# Estimates from a network trained on simulations for known or invented materials (not simulated directly)

Formula	Space group	Functional	Efficiency of an ideal solar cell 0.5 μm thick by direct absorption [%]
AgNpGeSe4	P212121, No. 19	ML-r2SCAN+rVV10 shifted to the HSE06 gap	27.3
C16H12Sr2O4PbMo	P-1	ML-r2SCAN+rVV10 shifted to the HSE06 gap	2.9
C8H22Br6B2Pb	P21/c, No. 14	ML-r2SCAN shifted to the HSE06 gap + SOC	7.6
RuTeSe	Fdd2, No. 43	ML-r2SCAN shifted to the HSE06 gap	21.2
KCa8Nb9S21O10	P1, No. 1	ML-r2SCAN shifted to the HSE06 gap	14.9
cadmium cobalt oxide Cd2Co2O5	P2/c, No. 13	ML-r2SCAN+U shifted to the HSE06 gap	8.0
C3O6N8	P21212, No. 18	ML-r2SCAN shifted to the HSE06 gap	0.0
sodium magnesium indium fluoride NaMg2InF8	Cmmm, No. 65	ML-r2SCAN shifted to the HSE06 gap	0.0
potassium indium gallium fluoride KIn2GaF4	P2/m, No. 10	ML-r2SCAN+rVV10 shifted to the HSE06 gap	13.3
barium silver scandium sulfide BaAgScS3	C2/m, No. 12	ML-r2SCAN+rVV10 shifted to the HSE06 gap	12.9
PbTeCl2	P-1	ML-r2SCAN+rVV10 shifted to the HSE06 gap	16.0
NiCr(PO4)2	P21/m, No. 11	ML-r2SCAN+U shifted to the HSE06 gap	28.4
Na2GdIO6	P21/c, No. 14	ML-r2SCAN shifted to the HSE06 gap	0.0
Na2Mo(IO3)6	R-3, No. 148	ML-r2SCAN shifted to the HSE06 gap	4.4
S7H7Br2N	P21/c	ML-r2SCAN+rVV10 shifted to the HSE06 gap	1.0
CsRb4AlSeBr6	Aea2, No. 41	ML-r2SCAN+rVV10 shifted to the HSE06 gap	0.0
strontium calcium sulfide Sr2CaS3	Immm, No. 71	ML-r2SCAN+rVV10 shifted to the HSE06 gap	0.0
Tl6US6	P-3	ML-r2SCAN+rVV10 shifted to the HSE06 gap	16.2
C14H18N2S6	P-1	ML-r2SCAN shifted to the HSE06 gap	19.1
Sr4Fe3Te2WO16	P21	ML-r2SCAN+U shifted to the HSE06 gap	4.0
francium europium bromide Fr2EuBr4	I4/mmm, No. 139	ML-r2SCAN+rVV10 shifted to the HSE06 gap	4.9
magnesium cadmium sulfide MgCdS2	Pmn21, No. 31	ML-r2SCAN shifted to the HSE06 gap	3.1
CsSnPSe2S	C2/m, No. 12	ML-r2SCAN+rVV10 shifted to the HSE06 gap	18.0
C9H6N2OS2	P-1, No. 2	ML-r2SCAN+rVV10 shifted to the HSE06 gap	7.7